Machine-learning estimates (not simulated directly)

ML-r²SCAN+D3 run on glassy Ge₀.₀₃Si₀.₁₅Te₀.₆₂Se₀.₂ (remark: a learned potential made the glass) finished: formation energy per atom = -0.04 eV atom⁻¹
an ML model of a learned potential run on amorphous Ge93Zr7 oxynitride with 14% N finished: mass per unit volume = 3.60 g cm⁻³
ML-DFT-r2SCAN run on Fe3Ni6Ga (space group P21/m), (001) surface finished: specific surface energy = 2.15 J/m2
an ML model of the study of adsorption in HSE06+D4 (starting from r²SCAN's structures) run on (0001)-oriented Ni₃InSn₂ surface (space group P6/mmm, no. 191) finished: HSE06+D4 adsorption energy of hydrogen = -0.92 eV
ML-r²SCAN with hybrid band edges run on a-Ti₀.₆Ca₀.₄O₁.₆/GaN gate stack (remark: a learned potential made the glass; this method failed a lab check) finished: electron barrier height = 1.20 eV
ML-DFT-r2SCAN run on Sc2TeSe (space group R3m) finished: formation energy = -1.59 eV atom⁻¹
ML-DFT-r2SCAN run on Ti3Mn (space group Fm-3m) finished: formation energy = 0.03 eV atom⁻¹
ML-r²SCAN with HSE06 band edges run on GaN (0001)/Yb₃Si₅ interface (remark: this method failed a lab check) finished: barrier height ΦBn = 0.91 eV
ML-r²SCAN with HSE06 band edges run on BiRhS (space group P2₁3, no. 198), interstitial H (Hᵢ) (remark: further charges may be stable) finished: charge-state transition level (+/0) referenced to the VBM = 0.90 eV
ML-DFT-r2SCAN run on ZrV on an a-ZrO₂ substrate (remark: a learned potential made the glass) finished: unrelaxed W_sep = 4.17 J/m2
ML-r²SCAN with HSE06 band edges run on Y3O4Br (space group Cmcm), Mg on Y's site (remark: further charges may be stable) finished: charge-state transition level (0/-) referenced to the VBM = 1.20 eV
ML-DFT-r2SCAN run on BaLaMg (space group P4/nmm, no. 129) finished: formation energy = -0.01 eV atom⁻¹